About these data: all values are estimated by a machine-learned model of the named method and are neither calculated nor measured. Some random noise has been added.

The interfacial segregation energy (energy at the preferred interface site, taking the semiconductor interior as zero) for one Li atom in an interstitial position at the boundary between silicon(001) and a film of hafnium digermanide (remark: an idealized interface), according to ML-estimated r2SCAN meta-GGA, is about -0.8 eV.
Method: ML-estimated HSE06 hybrid DFT; property: pair binding energy for neutral defects (isolated defects minus complex); structure: a vacancy of Sr next to Zr on Ti's site in tetragonal SrTiO3 (I4/mcm); value: -0.1 eV.
Checked the ML-estimated r2SCAN meta-GGA best-site segregation energy (interface minus semiconductor interior) for a single Sb atom replacing Si at the boundary between silicon(110) and a film of Ti<sub>2</sub>Cu<sub>3</sub> (remark: an idealized interface) and got about -0.8 eV.
We consider Bi on Sc's site next to C on O's site in cubic Sc2O3 (Ia-3), for which the ML-estimated HSE06 hybrid DFT E_bind for neutral pair from neutral constituents (energy cost of separating the pair) is 3.5 eV.
Within the ML-estimated r2SCAN meta-GGA approximation, the interfacial segregation energy (energy at the preferred interface site, taking the semiconductor interior as zero) for an interstitial Ta atom at the buried interface of Y<sub>0.6</sub>B<sub>0.4</sub>O<sub>1.5</sub>-covered silicon(001) (remark: an idealized interface; a learned potential made the glass) takes the value about 0.15 eV.
Entry for a layer of indium(101) on a substrate of TiSi-terminated Mn5Si3-structured pentatitanium trisilicide (10-11) with 5.7 B atoms per square nanometre sandwiched between them (remark: this method has passed no lab check, and failed one on pairs that react): ML-estimated r2SCAN+rVV10 interfacial work of separation (both surfaces relaxed, impurity retained by the one that binds it more strongly) = 1.9 J/m².
Based on ML-estimated r2SCAN meta-GGA, the dopant segregation energy for one C atom in an interstitial position in the interfacial region of zinc (hcp)/silicon(111) (remark: an idealized interface) is estimated at about -0.93 eV.
For the titanium nitride (001)/M′-fergusonite-structured yttrium tantalate (010) interface after the addition of 2.5e14 Cl atoms per square centimetre (remark: not checked against measurements), the ML-estimated r2SCAN meta-GGA relaxed separation work is 0.2 J/m².
For a system consisting of diamond cubic Si (Fd-3m) containing the Ti interstitial attached to a vacant site bordered by four Se in substitutional positions (remark: all defects neutral), the ML-estimated HSE06 hybrid DFT incremental interstitial binding energy is about 0.42 eV.
In ML-estimated r2SCAN meta-GGA, the segregation energy (final minus initial energy as the dopant leaves the semiconductor interior for the best interface site) associated with the Co interstitial at the silicon(110) face beneath a layer of trivanadium silicide (A15) (remark: an idealized interface) is about -2.1 eV.
The ML-estimated r2SCAN meta-GGA result for the segregation energy per dopant atom of one O atom in an interstitial position located at the silicon(111)/BeAu boundary (remark: an idealized interface) is -0.44 eV.
Note on one Zn atom in place of a host Si atom at the Ti<sub>2</sub>Ga<sub>3</sub> (relaxed from COD 1522704)/silicon(111) interface (remark: an idealized interface): segregation energy (dopant energy at the best interface site minus that inside the semiconductor) with ML-estimated r2SCAN meta-GGA is -1.9 eV.
